Predictions of a model fitted to DFT for real and hypothetical materials:

compound	space group	system	theory	remark	result
Ti<sub>3</sub>Pt deposited on AlGaN<sub>2</sub>(000-1)	-	-	ML-r2SCAN	-	interface energy -0.85 J/m²
Ni3Hf5	Cmmm	(131) surface	ML-r2SCAN	-	surface energy 1.99 J/m²
gallium nitride with a Lu<sub>0.6</sub>La<sub>0.4</sub>O<sub>1.5</sub> overlayer	-	-	ML-r²SCAN with hybrid band edges	a learned potential made the glass; this method failed a lab check	electron barrier 1.56 eV
trigonal Ge<sub>2</sub>S<sub>3</sub>	P-31m	at 300 kelvin	ML-r2SCAN	-	isotopically pure lattice thermal conductivity 5.4 W/(m K)